Predictions of a model fitted to DFT for known or invented materials:

ML-r²SCAN+rVV10 predicts that YHo2Br6F3 in P63/mmc, #194 has an atomization energy per atom with SOC of 4.9 eV atom⁻¹.
ML-r²SCAN gives Ba2Mn5S10 in P-1, #2 an incompressibility K of 42 GPa.
ML-r²SCAN+rVV10 gives the Cr(110)–LaB6(111) (calcium hexaboride structure) interface (remark: this method failed a lab check) a work of adhesion (limited to the metal's work of cohesion) of 2.9 J m⁻².
ML-r²SCAN+rVV10 gives Y4AlTe2S in P2/m, #10 an absorptive part ε2 of the complex permittivity for 633 nm light of 9.
ML-r²SCAN and r²SCAN+rVV10 predicts that CsCu2ICl2 in P21/m, #11 has a maximum polar-mode LO frequency ωLO of 253 cm-1.
ML-r²SCAN predicts that Hf4Te7Pd20S in I4/m has an imaginary part of the interband dielectric function at 2 eV of 20.
ML-r²SCAN+U shifted to the HSE06 gap predicts that Sr2ScSbO6 in Fm-3m, #225 has a photovoltaic efficiency limit of a 0.5 μm film from direct optical transitions of 0 %.
ML-r²SCAN+U shifted to the HSE06 gap gives SrNiO3 in P21/m a n at 589 nm of 2.5.